formula; space group; functional; remark; result
PdKF₅; P6₃22; ML-PBEsol+U; -; total (electronic + ionic) dielectric constant 4.9
LiHF₂ (011̄2); R3̄m; ML-r2SCAN; -; IP 9.2 eV
VZr4S8; C2/m; ML-HSE06; -; predicted energy gap 0.0 eV
amorphous In59Ta29Sb12 oxide; -; ML-r2SCAN+rVV10; a learned potential made the glass; formation energy per atom (E_form) -2.2 eV atom⁻¹